trigonal Ru2CaSi2 [P-3] by ML-r2SCAN => lattice vibrational free energy at 100 K 42.0 meV/atom
triclinic Ag7KS4 [P1] by ML-r2SCAN + spin-orbit coupling => spin-splitting energy ΔE (VB) 11.69 meV